ML-r²SCAN+rVV10 gives non-crystalline S0.61Ta0.32Te0.07 (remark: a learned potential made the glass) a CN_avg of 4.8.
ML-r²SCAN gives a-Co0.62Hf0.29Fe0.09 (remark: a learned potential made the glass) a CN_avg of 12.4.
ML-r²SCAN gives non-crystalline Ni0.71N0.29 (remark: a learned potential made the glass) a CN_avg of 9.6.
ML-r²SCAN+rVV10 gives amorphous B at 3.534 g/cm³ (remark: a learned potential made the glass; the potential biases the coordination) a CN_avg of 5.8.
ML-r²SCAN+rVV10 predicts that non-crystalline Te0.39Si0.35W0.26 (remark: a learned potential made the glass) has a CN_avg of 5.7.
ML-r²SCAN predicts that a-Fe0.64B0.3Ru0.06 (remark: a learned potential made the glass) has a CN_avg of 11.9.
ML-r²SCAN gives a-Fe0.57Ti0.43 (remark: a learned potential made the glass) a CN_avg of 12.5.
ML-r²SCAN+rVV10 gives non-crystalline Te0.6As0.22Si0.18 (remark: a learned potential made the glass) a CN_avg of 2.6.